Properties predicted by machine learning for known or invented materials (not calculations):

## BaY$_{2}$Te$_{4}$ (Cm, monoclinic), paired Y-on-Ba and Ba-on-Y antisites, charge: 0
ML-r2SCAN+rVV10 results
defect formation energy E$_{form}$ of a closely spaced antisite pair: 1.12 eV

## Y$_{2}$Rh$_{3}$Si$_{2}$ (Pbam, orthorhombic), paired Rh-on-Si and Si-on-Rh antisites, charge: 0
ML-r2SCAN results
defect formation energy E$_{form}$ of a closely spaced antisite pair: 2.21 eV

## AuPd$_{5}$ (Cmcm, orthorhombic), paired Pd-on-Au and Au-on-Pd antisites, charge: 0
ML-r2SCAN+rVV10 results
defect formation energy E$_{form}$ of a closely spaced antisite pair: 0.12 eV

## ZnCd$_{3}$Te$_{4}$ (P$\bar{4}$3m, cubic), paired Cd-on-Zn and Zn-on-Cd antisites, charge: 0
ML-r2SCAN+rVV10 results
defect formation energy E$_{form}$ of a closely spaced antisite pair: -0.05 eV